1. orthorhombic Ga4Mn2NiPd [Amm2, no. 38]: ML-r2SCAN free-carrier plasma energy without interband screening 4.9 eV
2. tetragonal GaInLi2Te4 [I-4, no. 82], at 300 K: ML-r2SCAN+rVV10 percentage of lattice thermal conductivity from wave-like tunnelling 1